{"compound": "Co₃Sc on top of amorphous HfO₂", "method": "ML-r2SCAN", "remark": "a learned potential made the glass; this method failed a lab check", "eWF [eV]": 3.66}
{"compound": "Ce₆NbO₁₂(0001) surface", "space_group": "P3m1", "method": "ML-r2SCAN", "work function φ [eV]": 2.89}
{"compound": "copper vanadium telluride(111) surface", "space_group": "P4̄3m", "system": "from the bulk band edges", "method": "ML-r2SCAN", "ionization energy [eV]": 4.78}
{"compound": "LiLuO₂", "space_group": "Pnma", "method": "ML-r2SCAN", "high-frequency dielectric constant ε∞": 3.54}
{"compound": "MnFe₄Co₂Pd₁₁", "space_group": "P3̄m1", "method": "ML-r2SCAN", "remark": "without LO-TO splitting", "highest-frequency Γ mode without LO–TO splitting [cm^-1]": 252}
{"compound": "83.9TeO₂-7.5La₂O₃-8.6TiO₂ glass (mol%)", "method": "ML-r2SCAN", "remark": "a learned potential made the glass", "estimated electronic gap counting tail states [eV]": 2.47}
{"compound": "junction between β-Al₁.₂₅In₀.₅Ga₀.₂₅O₃ and β-Al₁.₅Ga₀.₅O₃, (010) orientation, at the in-plane lattice constant of β-Ga₂O₃", "method": "an ML model of a dielectric-dependent hybrid + SOC", "remark": "this method failed a lab check", "valence band offset ΔEv (positive if lower in β-Al₁.₅Ga₀.₅O₃) [eV]": -0.02}
{"compound": "Na₃Ba₂PuTe₆", "space_group": "C2/m", "method": "ML-HSE06", "estimated energy gap [eV]": 0.49}
{"compound": "AgInGeS₄(100) surface", "space_group": "I4̄", "method": "ML-r2SCAN", "ionization energy [eV]": 6.41}
{"compound": "DyZrZnCu2", "space_group": "Imm2", "method": "ML-r2SCAN+rVV10", "shear elastic modulus [GPa]": 30.8}
{"compound": "CuNbS3", "space_group": "Pnma", "system": "Ru on Nb's site, in the growth that favours it most", "method": "ML-r2SCAN with HSE06 band edges", "remark": "further charges may be stable", "formation energy for EF in the middle of the band gap [eV]": 1.16}
{"compound": "Sc₆Pd₅Si(201) surface", "space_group": "Cmmm", "method": "ML-r2SCAN", "ΔE_H* (r2SCAN) [eV]": -0.85}
{"compound": "crystalline Pt₃Ta on top of amorphous HfSiO₄, with 4.5 O/nm² at the interface", "method": "ML-r2SCAN", "remark": "a learned potential made the glass; this method failed a lab check", "eWF [eV]": 5.61}
{"compound": "Sr₃Rb₄Sb", "space_group": "I4/mcm", "method": "ML-r2SCAN", "plasma frequency [eV]": 1.71}
{"compound": "amorphous La48Al29Si23 oxide", "method": "ML-r2SCAN", "remark": "a learned potential made the glass", "E_form [eV per atom]": -3.41}
{"compound": "Na₂FeH₂F₈", "space_group": "C2/m", "method": "ML-r2SCAN+U and HSE06", "high-frequency dielectric constant ε∞": 2.15}